Surrogate-model predictions

## RuO₂(100)/cubic TaN(100) junction
ML-estimated r2SCAN+rVV10 results
work of separation: 3.44 J/m²

## TaN(10-11) (P-62m)/NbAu₂(10-11) junction
ML-estimated r2SCAN+rVV10 results
work of separation: 3.12 J/m²

## Cmcm Hf3AlN(001) on Fm-3m Pt(100)
ML-estimated r2SCAN+rVV10 results
work of separation: 6.01 J/m²

## YZn(110)/InF₃(0001) junction
ML-estimated r2SCAN+rVV10 results
remark: this method failed a lab check: work of separation
work of separation: 2.35 J/m²